Estimated by a model fitted to DFT

P4/mmm CuAu(001) on I4/mmm Pt2Si(112) / estimated r2SCAN+rVV10 / interfacial work of separation: 3.25 J/m^2
Sr(001) on CaMoO4(112) (scheelite structure) / estimated r2SCAN+rVV10 (remark: this method failed a lab check: a work of adhesion's change between two substrates) / interfacial work of separation: 1.05 J/m^2
SrHg(111) grown on Ti2GaC(0001) / estimated r2SCAN+rVV10 / interfacial work of separation: 2.25 J/m^2
TiAlN2(001) [rock salt (100)] grown on ZrIr3(111) / estimated r2SCAN+rVV10 / interfacial work of separation: 3.59 J/m^2
NbIr(101) grown on SnSe2(0001) / estimated r2SCAN+rVV10 (remark: this method failed a lab check: work of separation) / interfacial work of separation: 2.86 J/m^2
Nb(110) grown on CoCr2O4(100) / estimated r2SCAN+rVV10 (remark: this method failed a lab check: work of separation) / interfacial work of separation: 3.79 J/m^2
LaFeO3(110) grown on SrSb2O6(11-20) / estimated r2SCAN+rVV10 / interfacial work of separation: 2.16 J/m^2
Rh(001)/β-NaFeO2-type MgSiN2(100) stack / estimated r2SCAN+rVV10 (remark: this method failed its lab check) / interfacial work of separation: 2.89 J/m^2
HfSiS(001) grown on BAs(110) / estimated r2SCAN+rVV10 (remark: this method failed a lab check: work of separation) / interfacial work of separation: 0.32 J/m^2
Nb2AlC(0001) grown on Rb2PtC2(10-10) / estimated r2SCAN+rVV10 (remark: this method failed a lab check: work of separation) / interfacial work of separation: 0.52 J/m^2
P-3m1 BaMg2Sb2(0001) on C2/c Y2SiO5(11-1) / estimated r2SCAN+rVV10 / interfacial work of separation: 1.19 J/m^2
WP2(010) grown on Ni3Se2(10-11) / estimated r2SCAN+rVV10 / interfacial work of separation: 1.04 J/m^2